Y2Sc4Cu16Pd3Pt3 (P4/mmm), (111) surface by ML-r2SCAN meta-GGA -> work function 3.9 eV
GaAs/Zn0.375Cd0.625S on InAs(001) by ML-HSE06+SOC (remark: this method failed a lab check) -> hole barrier from the first layer into the second 1.3 eV
BaTi₂O₅ (Pnma), Hᵢ defect by ML-HSE06 hybrid DFT (remark: further charges may be stable) -> transition level above valence band (+1/0) 3.8 eV
Ta2Co on CdZnTe2(001) by ML-r²SCAN with HSE06 band edges (remark: this method failed a lab check) -> electron barrier 0.9 eV